Approximate values: calculated results with some random noise added.

Our approximate hybrid DFT (HSE06) estimate of the E_bind (positive means attraction) for n-type limit, EF = Ec for Sr_Hf-V_O in monoclinic HfZrO₄ (#7, ordered mixed crystal) is about -0.20 eV.
We consider Ga_Zr-V_O in monoclinic ZrO₂ (#14), for which the approximate hybrid DFT (HSE06) E_bind (positive means attraction) for (Ga_Zr–V_O)[2-] from Ga_Zr[-] + V_O[-] is 1.2 eV.
For Zr_Si-V_Si in alpha-quartz SiO₂ (#154) (remark: Zr_Si–v_Si(-4) can rearrange into a lower defect; Zr_Si–v_Si(-4) has rearranged away from the named sites; Zr_Si–v_Si(-4) may not be converged; Zr_Si–v_Si can rearrange into a lower defect; v_Si(-4) may not be converged), approximate PBE0 gives the E_bind (positive means attraction) for (Zr_Si–V_Si)[4-] from Zr_Si[0] + V_Si[4-] as about 1.16 eV.
With approximate hybrid DFT (HSE06), the E_bind (positive means attraction) for (Zn_Al–Cuᵢ)[0] from Zn_Al[-] + Cuᵢ[+] for Zn on Al's site next to interstitial Cu in α-Al2O3 (R-3c) (remark: Zn_Al–Cu_i can rearrange into a lower defect) is 0.93 eV.
If you need the E_bind (positive means attraction) for (Si_La–V_O)[3+] from Si_La[+] + V_O[2+] for Si_La-V_O in hexagonal La₂O₃ (#164), approximate PBE0 gives 0.3 eV.
Applied to Sn_Hf-Hᵢ in baddeleyite-type HfO₂, approximate hybrid DFT (HSE06) gives the E_bind (positive means attraction) for Fermi level at the host's own trapped hole's level as 0.0 eV.
According to approximate DFT (r2SCAN), the E_bind (positive means attraction) for (Be_Al–V_N)[-] from Be_Al[-] + V_N[0] for Be on Al's site next to a vacancy of N in wurtzite AlN (P63mc) equals about 0.4 eV.
The E_bind (positive means attraction) for (Sc_Hf–Y_Hf)[+] from Sc_Hf[+] + Y_Hf[0] obtained with approximate hybrid DFT (HSE06) for Sc on Hf's site next to Y on Hf's site in monoclinic HfO2 (P21/c) (remark: the host may rearrange around Sc_Hf–Y_Hf(+1); the host may rearrange around Sc_Hf(+1)) is 1.14 eV.
The approximate hybrid DFT (HSE06) prediction for the E_bind (positive means attraction) for (Si_Al–Y_Al)[+] from Si_Al[+] + Y_Al[0] of Si on Al's site next to Y on Al's site in wurtzite AlN (P63mc) is about 0.1 eV.
The E_bind (positive means attraction) for (N_O–V_O)[-] from N_O[-] + V_O[0] for N_O-V_O in B4 ZnO, according to approximate PBE0, is about 0.16 eV.
The approximate DFT (r2SCAN) number for the E_bind (positive means attraction) for (B_Si–Si_N)[0] from B_Si[-] + Si_N[+] of B_Si-Si_N in β-Si₃N₄ (remark: B_Si–Si_N(0) can rearrange into a lower defect; B_Si–Si_N can rearrange into a lower defect) is 1.38 eV.
